Estimates from a network trained on simulations for possibly hypothetical materials (not calculations):

Tl2RbGaO3 (C2/m) by ML-r²SCAN -> enthalpy of formation -1.38 eV/atom
Na8Al3Tl2Ga3O16 (P4) by ML-r²SCAN -> enthalpy of formation -2.06 eV/atom
Co2SrSi (Fm-3m, No. 225) by ML-r²SCAN -> enthalpy of formation -0.05 eV/atom
Ta3Ti7Re2B14Au7 (P2/c) by ML-r²SCAN -> enthalpy of formation -0.70 eV/atom
MgCo2Mo3N8O25 (P3m1, No. 156) by ML-HSE06 -> enthalpy of formation -0.90 eV/atom
Cs2KTiF6 (Immm, No. 71) by ML-r2SCAN+U -> enthalpy of formation -3.38 eV/atom
Lu9Fe6Ni5C20 (C2/m, No. 12) by ML-r²SCAN -> enthalpy of formation -0.30 eV/atom
MnCo3Sb12 (P-42m, No. 111) by ML-r²SCAN -> enthalpy of formation -0.05 eV/atom